Estimated by a model fitted to DFT

C2/m Ni₃Sn₄(201̄) on P3̄m1 La₂O₂S(0001) was studied in ML-r2SCAN+rVV10 (remark: this method failed a lab check: work of separation), where its work per unit area to separate the interface into two free surfaces equals 0.85 J/m². Within ML-r2SCAN+rVV10, R-3m PtTe(0001) on I4/mcm CoSn2(101) is found to have a work per unit area to separate the interface into two free surfaces of 0.67 J/m². P2₁/m ZrTe₃(101̄) on Pnma CaZrO₃(100) was studied in ML-r2SCAN+rVV10 (remark: this method failed a lab check: work of separation), where its work per unit area to separate the interface into two free surfaces equals 0.92 J/m². Cmcm Fe₃Al₂Si₄(021) on P4₂/mnm IrO₂(110) was studied in ML-r2SCAN+rVV10, where its work per unit area to separate the interface into two free surfaces equals 3.51 J/m². P42/n Zr3Ge(100) on Fm-3m Co2FeAl(100) was studied in ML-r2SCAN+rVV10, where its work per unit area to separate the interface into two free surfaces equals 4.26 J/m². P2₁/c MoO₂(010) on Pm3̄m Ni₃Si(111) was studied in ML-r2SCAN+rVV10, where its work per unit area to separate the interface into two free surfaces equals 1.69 J/m². Within ML-r2SCAN+rVV10, a La(111) coating on Ti-terminated Ti₂SnC(0001) (remark: this method has passed no lab check, and failed one on pairs that react) is found to have a reversible work per unit area to separate the interface into two free surfaces of 2.68 J/m². Within ML-r2SCAN+rVV10, Fm3̄m NdSe(100) on P6₃mc AlN(101̄0) (remark: this method failed a lab check: work of separation) is found to have a work per unit area to separate the interface into two free surfaces of 1.34 J/m². Fm3̄m Cu(111) on Pnma IrGe(011) was studied in ML-r2SCAN+rVV10, where its work per unit area to separate the interface into two free surfaces equals 2.81 J/m². Pm3̄m NdZn(100) on Cmcm SrSn(001) was studied in ML-r2SCAN+rVV10, where its work per unit area to separate the interface into two free surfaces equals 1.46 J/m². I4/mmm Ca₄P₂O(001) on Fm3̄m CaF₂(111) was studied in ML-r2SCAN+rVV10, where its work per unit area to separate the interface into two free surfaces equals 0.61 J/m². Within ML-r2SCAN+rVV10, Fm3̄m Cu(111) on R3̄m KPrS₂(0001) (remark: this method failed a lab check: work of separation) is found to have a work per unit area to separate the interface into two free surfaces of 0.41 J/m².